Output of a DFT surrogate for real and hypothetical materials (not simulated directly).

* rhombohedral Na₂PuZr₃CrTe₈ [R3m]: ML-r²SCAN+rVV10 rms Fermi velocity 2.40 ×10⁵ m/s
* tetragonal Ba₂MgSc₄Zn₅In₈ [P4̄m2]: ML-DFT (r2SCAN) rms Fermi velocity 4.34 ×10⁵ m/s
* tetragonal ordered Mg₂.₅Zn₀.₅Pd₂ [P4/mmm]: ML-DFT (r2SCAN) rms Fermi velocity 9.0 ×10⁵ m/s
* monoclinic Ba₃CuIn₂ [C2/c]: ML-DFT (r2SCAN) rms Fermi velocity 2.78 ×10⁵ m/s
* trigonal La₃Al₄Ge₆ [P3̄m1]: ML-DFT (r2SCAN) rms Fermi velocity 5.95 ×10⁵ m/s
* VPt9Zr2 [P-6m2]: ML-DFT (r2SCAN) rms Fermi velocity 3.37 ×10⁵ m/s
* Ga6Pd2PtRh [P-43m]: ML-DFT (r2SCAN) rms Fermi velocity 7.34 ×10⁵ m/s
* tetragonal Ca₅Al₃ [I4/mcm]: ML-DFT (r2SCAN) rms Fermi velocity 3.04 ×10⁵ m/s
* tetragonal CaCo₂Sb₂ [I4/mmm]: ML-DFT (r2SCAN) rms Fermi velocity 5.58 ×10⁵ m/s
* orthorhombic Zr₃ScNbAgSe₅S₄ [Cmcm]: ML-r²SCAN+rVV10 rms Fermi velocity 3.17 ×10⁵ m/s
* monoclinic LaTcGe₂ [P2₁/m]: ML-DFT (r2SCAN) rms Fermi velocity 3.33 ×10⁵ m/s
* Sc5CoPd2 [Pbam]: ML-DFT (r2SCAN) rms Fermi velocity 2.39 ×10⁵ m/s